A fitted model's guesses for possibly hypothetical materials

Crystal	Space group	Theory	Result
BiSeBS4	P21	ML-r²SCAN+rVV10 and r²SCAN	absolute hydrostatic piezoelectric constant d$_{h}$ 6.37 pC/N
MnHfB	P$\bar{6}$2m, hexagonal	ML-r²SCAN	ratio of bulk modulus to shear modulus 1.29
Mg4Cu2HgPtO12	R3	ML-r²SCAN+U	constant-volume specific heat (Cv, 298 K) 0.462 kJ/(kg K)
Fr4Ba3ZnP6	P-1	ML-r²SCAN+rVV10	predicted volume deformation potential of the band gap a$_{V}$ -0.15 eV
NbTaAs2	Pnma	ML-r²SCAN	net spin moment 0.000 μB per atom
Co$_{9}$CeSi$_{4}$	I4/mcm, tetragonal	ML-r²SCANh	net spin moment 0.719 μB per atom
Bi$_{3}$YS$_{6}$	R$\bar{3}$, rhombohedral	ML-HSE06	predicted direct gap E$_{g}$,dir with spin-orbit coupling included 1.80 eV
zinc hexafluorozirconate	R$\bar{3}$, rhombohedral	ML-r²SCAN	bulk modulus of elasticity 11 GPa
Y3Pd2Fe4	C2/m	ML-r²SCAN	small-sphere absorption in water over the 400–700 nm range 16.8 μm²/μm³
LaLi$_{3}$S$_{3}$	R$\bar{3}$, rhombohedral	ML-HSE06	predicted minimum direct energy gap 4.13 eV
C$_{8}$H$_{7}$ClO$_{2}$Ru	P$\bar{1}$, triclinic	ML-r²SCAN+rVV10 shifted to the HSE06 gap	maximum theoretical PV efficiency for a 0.5-micrometer-thick absorber (direct absorption only) 0.1 %
BiSc$_{4}$P$_{2}$	Cmcm, orthorhombic	ML-r²SCAN+rVV10	lowest bulk plasmon energy 16.4 eV